## BaSb2F12 [P-1]
ML-r2SCAN+rVV10 and r2SCAN results
polaronic binding energy of a conduction electron: 199 meV

## Ca2RhH5 [I4mm]
ML-r2SCAN results
polaronic binding energy of a conduction electron: 58 meV